Estimated by a model fitted to DFT

film of cubic LaSb(100) on pyrochlore Gd₂Ti₂O₇(100) by surrogate r2SCAN+rVV10 (remark: this method failed a lab check: work of separation) => interface separation energy 0.98 J m⁻²
film of cubic Nb₃Sn(111) on rhombohedral Sb(0001) by surrogate r2SCAN+rVV10 => interface separation energy 2.2 J m⁻²
Fm-3m Ni(100) on P41212 MgAs4(101) by surrogate r2SCAN+rVV10 (remark: this method failed a lab check: work of separation) => interface separation energy 2.52 J m⁻²
film of Heusler Co₂FeGa(100) on monoclinic Al₂O₃(100) by surrogate r2SCAN+rVV10 (remark: this method failed a lab check: work of separation) => interface separation energy 1.12 J m⁻²
film of tetragonal TaO₂(110) on orthorhombic PtSi(101) by surrogate r2SCAN+rVV10 => interface separation energy 1.53 J m⁻²
film of rutile IrO₂(101) on bcc Cr(110) by surrogate r2SCAN+rVV10 => interface separation energy 5.11 J m⁻²
film of tetragonal Ba₂ZnN₂(101) on tetragonal Ga₂AsP(100) [zincblende (110)] by surrogate r2SCAN+rVV10 => interface separation energy 0.52 J m⁻²
film of tetragonal K₂MgH₄(001) on orthorhombic KNbO₃(100) by surrogate r2SCAN+rVV10 => interface separation energy 0.32 J m⁻²
film of cubic HfW₂(111) on trigonal Pr₂O₂S(0001) by surrogate r2SCAN+rVV10 (remark: this method failed a lab check: work of separation) => interface separation energy 1.97 J m⁻²
Cmcm TaB(001) on I4/m Zr5Te4(110) by surrogate r2SCAN+rVV10 => interface separation energy 2.09 J m⁻²
film of tetragonal Mn₂Au(110) on α-Pt₂Si(101) by surrogate r2SCAN+rVV10 => interface separation energy 2.64 J m⁻²
I4/mcm V5Si3(101) on P42/mnm MgTa2O6(101) by surrogate r2SCAN+rVV10 (remark: this method failed a lab check: work of separation) => interface separation energy 2 J m⁻²